- melt-quenched amorphous zirconium-cobalt-boron-tellurium (50 at.% Zr, 14 at.% Co, 29 at.% B and 7 at.% Te): ML-r2SCAN meta-GGA (remark: a learned potential made the glass) ΔE_form -0.37 eV per atom
- melt-quenched amorphous Hf20.9Si7.9Sc5.5O65.8: ML-r2SCAN+rVV10 (remark: a learned potential made the glass) ΔE_form -3.55 eV per atom
- melt-quenched amorphous phosphorus-nitrogen (63 at.% P and 37 at.% N): ML-r2SCAN meta-GGA (remark: a learned potential made the glass) ΔE_form -0.33 eV per atom
- amorphous iron-niobium-boron (59 at.% Fe, 6 at.% Nb and 35 at.% B): ML-r2SCAN meta-GGA (remark: a learned potential made the glass) ΔE_form -0.05 eV per atom
- melt-quenched amorphous Na20.5Al17.7Si8.4O53.5: ML-r2SCAN+rVV10 (remark: a learned potential made the glass) ΔE_form -2.82 eV per atom
- melt-quenched amorphous Hf23.4Al15.6O42.7N18.3: ML-r2SCAN+rVV10 (remark: a learned potential made the glass) ΔE_form -2.90 eV per atom
- melt-quenched amorphous B45.7Sr4O6N44.3: ML-r2SCAN+rVV10 (remark: a learned potential made the glass) ΔE_form -1.27 eV per atom
- melt-quenched amorphous arsenic-phosphorus-sulfur (34 at.% As, 4 at.% P and 62 at.% S): ML-r2SCAN+rVV10 (remark: a learned potential made the glass) ΔE_form -0.07 eV per atom
- melt-quenched amorphous Zn29.3Te13.8O56.9: ML-r2SCAN+rVV10 (remark: a learned potential made the glass) ΔE_form -1.45 eV per atom
- amorphous Ta29Si22Se49: ML-r2SCAN+rVV10 (remark: a learned potential made the glass) ΔE_form -0.55 eV per atom
- melt-quenched amorphous yttrium-germanium-selenium-sulfur (29 at.% Y, 31 at.% Ge, 21 at.% Se and 19 at.% S): ML-r2SCAN+rVV10 (remark: a learned potential made the glass) ΔE_form -1.17 eV per atom
- amorphous Si63Sn34Zr3 oxide: ML-r2SCAN+rVV10 (remark: a learned potential made the glass) ΔE_form -2.51 eV per atom
- melt-quenched amorphous lanthanum-germanium-arsenic (33 at.% La, 47 at.% Ge and 20 at.% As): ML-r2SCAN+rVV10 (remark: a learned potential made the glass) ΔE_form -0.71 eV per atom
- amorphous As48Sb10Se42: ML-r2SCAN+rVV10 (remark: a learned potential made the glass) ΔE_form -0.01 eV per atom
- melt-quenched amorphous Si32.3Hf8.6O13.6N45.5: ML-r2SCAN+rVV10 (remark: a learned potential made the glass) ΔE_form -1.59 eV per atom
- melt-quenched amorphous Zr21.3Ga9.4Si4.2O65.1: ML-r2SCAN+rVV10 (remark: a learned potential made the glass) ΔE_form -3.18 eV per atom
- amorphous Fe42Al40B18: ML-r2SCAN meta-GGA (remark: a learned potential made the glass) ΔE_form -0.04 eV per atom
- melt-quenched amorphous Ta11.6Zr11Hf8.8O68.6: ML-r2SCAN+rVV10 (remark: a learned potential made the glass) ΔE_form -3.43 eV per atom
- melt-quenched amorphous In20.9Sn8.3Hf5.3Zn3.4O62: ML-r2SCAN+rVV10 (remark: a learned potential made the glass) ΔE_form -2.07 eV per atom
- melt-quenched amorphous titanium-boron-nitrogen (60 at.% Ti, 25 at.% B and 15 at.% N, mass density 2.812 g cm⁻³): ML-r2SCAN+rVV10 (remark: a learned potential made the glass) ΔE_form -0.54 eV per atom
- amorphous In77Sn11Ta9Ga3 oxide: ML-r2SCAN+rVV10 (remark: a learned potential made the glass) ΔE_form -1.94 eV per atom
- melt-quenched amorphous arsenic-boron-tellurium-selenium (61 at.% As, 2 at.% B, 18 at.% Te and 19 at.% Se): ML-r2SCAN+rVV10 (remark: a learned potential made the glass) ΔE_form 0.07 eV per atom
- melt-quenched amorphous arsenic-tellurium-selenium (31 at.% As, 55 at.% Te and 14 at.% Se): ML-r2SCAN+rVV10 (remark: a learned potential made the glass) ΔE_form 0.09 eV per atom
- melt-quenched amorphous Al22.6Hf8.2Si6.3O62.9: ML-r2SCAN+rVV10 (remark: a learned potential made the glass) ΔE_form -3.28 eV per atom